Approximate values from a learned model for possibly hypothetical materials

Formula  Symmetry  Case  Functional  Remark  Result
Ba4Hg2Br3Cl6F3  P-1, triclinic  -  ML-r2SCAN+rVV10  -  predicted VBM–CBM gap 3.01 eV
1L MoSi2N4 contacted by HfTe2  -  -  ML-r2SCAN+rVV10 with HSE06 band edges  this method failed a lab check  n-type barrier height 1.24 eV
crystalline Mo3ScN4 on amorphous HfO2  -  -  ML-r²SCAN  a learned potential made the glass  work of adhesion W_ad for rigid separation 2.17 J m⁻²
Os3Pb3AuO11  C2  -  ML-r²SCAN  -  modulus of elasticity in shear 57 GPa
NaLaSn2(P2Se6)(P2S6)  P1  -  ML-vdW-DF-cx  -  enthalpy of formation -0.61 eV atom⁻¹
Ge21As3Pd8PtRh7  Pm, monoclinic  -  ML-PBEsol  -  predicted VBM–CBM gap 0.00 eV
CuBSe2  I-42d  F on Se's site  ML-HSE06  further charges may be stable  (+/0) donor level above the valence band 1.08 eV
amorphous La0.52Sr0.48O1.26  -  -  ML-r2SCAN+rVV10  a learned potential made the glass  elastic modulus 59 GPa
Mg8Sn3Se14 (magnesium tin selenide)  I222, orthorhombic  neutral magnesium vacancy defect (VMg), μ_Mg at the Mg-rich limit  ML-r²SCAN  -  defect formation enthalpy ΔH_f 4.69 eV
Tc  P4_132, cubic  Co in dilute solid solution  ML-r²SCAN  -  enthalpy of solution from the pure element 0.02 eV
monolayer SnSe on TaC(100)  -  -  ML-r2SCAN+rVV10  -  work of adhesion W_adh for rigid separation 0.85 J m⁻²
Zn in contact with ZnO (000-1)  -  -  ML-r²SCAN  -  interface energy per unit area 0.79 J m⁻²
GdNb3O9 (gadolinium niobium oxide)  P2_1/m, monoclinic  -  ML-r²SCAN  -  CBM effective mass 1.37 m0
NiP2O4 (110) surface  P4_2/mbc, tetragonal  -  ML-r2SCAN+U  -  valence band maximum below the vacuum level 6.42 eV
ZnCrO4 (zinc chromium oxide)  P2_1/c, monoclinic  -  ML-GW (G0W0@r2SCAN)  -  predicted VBM–CBM gap 4.17 eV
amorphous Zr84Si16  -  -  ML-r²SCAN  a learned potential made the glass; the modulus is about 15% above a fully relaxed glass's  elastic modulus 89 GPa